1. BaSrCe2O6 (space group P2_1/m, no. 11), Fe(Sr) center: an ML model of the study of a defect (r²SCAN, against HSE06's band edges) (remark: further charges may be stable) defect formation enthalpy at mid-gap EF under the growth conditions most favourable to the defect 1.49 eV
2. Sr3CaPtO6 (space group R-3c, no. 167): ML-DFT (r2SCAN) (remark: without LO-TO splitting) highest Γ-point phonon frequency 595 cm⁻¹
3. CuAl–AlGaN2(0001) interface: ML-DFT (r2SCAN) γ_int 0.84 J/m2
4. NbCoTa (space group Cmcm): ML-DFT (r2SCAN) E_form -0.11 eV atom⁻¹